Neural-network predictions for materials that may not exist (not calculations).

[ML-r²SCAN+rVV10] CePb3Na2Se6 [C2/m]: predicted lowest direct bandgap = 0.70 eV
[ML-DFT-r2SCAN] YAG [Ia-3d]: predicted lowest direct bandgap = 5.13 eV
[ML-DFT-r2SCAN] V2Ac2Rb2O9 [P4/mmm]: predicted lowest direct bandgap = 3.22 eV
[ML-r²SCAN+rVV10] C31H24Ge9Cl [P1]: predicted lowest direct bandgap = 1.66 eV
[ML-DFT-HSE06] Te3H5N7O5 [P2_1]: predicted lowest direct bandgap = 4.03 eV
[ML-r²SCAN+U] CuGd3O6 [R-3]: predicted lowest direct bandgap = 1.25 eV
[ML-r²SCAN+rVV10] PaCd2Tl3Se6 [C2/m]: predicted lowest direct bandgap = 1.31 eV
[ML-r²SCANh] AlMg3HfTe5Se [Cc]: predicted lowest direct bandgap = 1.09 eV